| compound | functional | remark | ΔE<sub>c</sub> (barrier for electrons) [eV] |
|---|---|---|---|
| amorphous Hf<sub>0.9</sub>Al<sub>0.1</sub>O<sub>1.19</sub>N<sub>0.51</sub>/SiGe<sub>3</sub> | ML-r2SCAN with hybrid band edges | a learned potential made the glass; this method failed a lab check | 1.7 |
| amorphous Nb<sub>0.8</sub>Zr<sub>0.2</sub>O<sub>2.4</sub>/ML MoS<sub>2</sub> | ML-r2SCAN with hybrid band edges | a learned potential made the glass; this method failed a lab check | 0.6 |
| amorphous Sc0.8Al0.2O1.09N0.27 on InGaAs2 | ML-r2SCAN with hybrid band edges | a learned potential made the glass; this method failed a lab check | 2.5 |
| amorphous Sc<sub>0.8</sub>P<sub>0.2</sub>O<sub>1.7</sub>/GaN | ML-r2SCAN with hybrid band edges | a learned potential made the glass; this method failed a lab check | 2.5 |
| amorphous La<sub>0.7</sub>Ta<sub>0.3</sub>O<sub>1.8</sub>/ML WSe<sub>2</sub> | ML-r2SCAN with hybrid band edges | a learned potential made the glass; this method failed a lab check | 2.7 |
| amorphous Al0.7P0.3O1.31N0.33 on monolayer MoTe2 | ML-r2SCAN with hybrid band edges | a learned potential made the glass; this method failed a lab check | 1.7 |
| amorphous Ga0.6Er0.4O1.09N0.27 on GaSb | ML-r2SCAN with hybrid band edges | a learned potential made the glass; this method failed a lab check; 4f levels left out | 1.0 |
| amorphous Nb<sub>0.8</sub>Ho<sub>0.2</sub>O<sub>2.3</sub>/InSb | ML-r2SCAN with hybrid band edges | a learned potential made the glass; this method failed a lab check; 4f levels left out | 1.9 |